Estimated by a model fitted to DFT

CSi (F-43m, No. 216), P interstitial migration, 3C, q = +1
functional: ML-r2SCAN meta-GGA
migration barrier: 1.87 eV